Estimates from a network trained on simulations for materials that may not exist (not simulated directly).

Calculations on rhombohedral SnSb2Te4 (0001) covered by cubic aluminum arsenide (110) with ML-r2SCAN+rVV10 with HSE06 band edges yield a valence band discontinuity ΔE_v (positive if higher in AlAs) of -0.58 eV.
Calculations on tetragonal AgYTe2 (100) covered by rhombohedral strontium nitride bromide (10-14) with ML-r2SCAN+rVV10 with HSE06 band edges yield a valence band discontinuity ΔE_v (positive if higher in Sr2NBr) of 0.39 eV.
With ML-r2SCAN+rVV10 with HSE06 band edges, we obtain for cubic lithium telluride (111) covered by orthorhombic Ge2ON2 (110) a valence band discontinuity ΔE_v (positive if higher in Ge2ON2) of -1.90 eV.
Calculations on Cmce BaB2Se6(001) on Ia-3 Sc2O3(110) with ML-r2SCAN+rVV10 with HSE06 band edges yield a valence band discontinuity ΔE_v (positive if higher in BaB2Se6) of 1.25 eV.
With ML-r2SCAN+rVV10 with HSE06 band edges, we obtain for rhombohedral Ba3W2O9 (01-12) covered by tetragonal tin monoxide (001) a valence band discontinuity ΔE_v (positive if higher in SnO) of 3.29 eV.
Calculations on tetragonal tin dioxide (101) covered by tetragonal copper aluminum diselenide (110) with ML-r2SCAN+rVV10 with HSE06 band edges yield a valence band discontinuity ΔE_v (positive if higher in CuAlSe2) of 2.41 eV.
Calculations on kesterite-type CZTS (100) covered by hexagonal molybdenum diselenide (0001) with ML-r2SCAN+rVV10 with HSE06 band edges yield a valence band discontinuity ΔE_v (positive if higher in MoSe2) of 0.90 eV.
Calculations on α-B6O (01-12) covered by cubic beryllium selenide (100) with ML-r2SCAN+rVV10 with HSE06 band edges yield a valence band discontinuity ΔE_v (positive if higher in BeSe) of -0.36 eV.
With ML-r2SCAN+rVV10 with HSE06 band edges, we obtain for rutile-type cobalt(II) fluoride (100) covered by monoclinic indium tantalate (110) a valence band discontinuity ΔE_v (positive if higher in InTaO4) of -0.86 eV.
Calculations on Fd-3m Ge(100) on Cmc21 Bi2GeO5(100), fit 2 with ML-r2SCAN+rVV10 with HSE06 band edges yield a valence band discontinuity ΔE_v (positive if higher in Ge) of 2.99 eV.
With ML-r2SCAN+rVV10 with HSE06 band edges, we obtain for tetragonal copper indium diselenide (110) covered by chalcopyrite-type CuPN2 (110) a valence band discontinuity ΔE_v (positive if higher in CuPN2) of -0.55 eV.
With ML-r2SCAN+rVV10 with HSE06 band edges, we obtain for anti-K2NiF4-type Ca4Bi2O (001) covered by cubic spinel zinc thioaluminate (111) a valence band discontinuity ΔE_v (positive if higher in ZnAl2S4) of -2.76 eV.
Calculations on Fm-3m LiBr(100) on I-42d CuGaS2(110) with ML-r2SCAN+rVV10 with HSE06 band edges yield a valence band discontinuity ΔE_v (positive if higher in LiBr) of -1.97 eV.
With ML-r2SCAN+rVV10 with HSE06 band edges, we obtain for cubic potassium chloride (100) covered by rhombohedral thorium(IV) nitride (01-15), coincidence cell 2 a valence band discontinuity ΔE_v (positive if higher in Th3N4) of 3.82 eV.
With ML-r2SCAN+rVV10 with HSE06 band edges, we obtain for cubic barium telluride (100) covered by trigonal silica (01-11) a valence band discontinuity ΔE_v (positive if higher in SiO2) of -3.72 eV.
With ML-r2SCAN+rVV10 with HSE06 band edges, we obtain for Fm-3m Na2S(110) on F-43m GaP(111)A a valence band discontinuity ΔE_v (positive if higher in Na2S) of -1.80 eV.
Calculations on Fm-3m CsH(100) on P-4m2 CdZnTe2(112) [zincblende (110)] with ML-r2SCAN+rVV10 with HSE06 band edges yield a valence band discontinuity ΔE_v (positive if higher in CsH) of 0.22 eV.
With ML-r2SCAN+rVV10 with HSE06 band edges, we obtain for defect chalcopyrite zinc indium selenide (100) covered by tetragonal magnesium fluoride (100) a valence band discontinuity ΔE_v (positive if higher in MgF2) of -4.84 eV.
With ML-r2SCAN+rVV10 with HSE06 band edges, we obtain for P42/mnm MgH2(100) on C2/m As2Te3(001) a valence band discontinuity ΔE_v (positive if higher in MgH2) of -2.35 eV.
With ML-r2SCAN+rVV10 with HSE06 band edges, we obtain for rhombohedral molybdenum disulfide (0001) covered by tetragonal Bi2OS2 (001) a valence band discontinuity ΔE_v (positive if higher in Bi2OS2) of 0.12 eV.
With ML-r2SCAN+rVV10 with HSE06 band edges, we obtain for hexagonal indium nitride (11-20) covered by trigonal MgBe2N2 (10-11) a valence band discontinuity ΔE_v (positive if higher in MgBe2N2) of 0.20 eV.
With ML-r2SCAN+rVV10 with HSE06 band edges, we obtain for P63/mmc BN(0001) on P-3m1 Ho2O2Se(0001) (remark: 4f levels left out) a valence band discontinuity ΔE_v (positive if higher in BN) of -1.94 eV.
Calculations on cubic gallium arsenide (111)A covered by cubic sodium selenide (111), coincidence cell 3 with ML-r2SCAN+rVV10 with HSE06 band edges yield a valence band discontinuity ΔE_v (positive if higher in Na2Se) of -1.76 eV.
With ML-r2SCAN+rVV10 with HSE06 band edges, we obtain for t-ZrO2 (101) covered by hexagonal beryllium oxide (11-20) a valence band discontinuity ΔE_v (positive if higher in BeO) of -0.04 eV.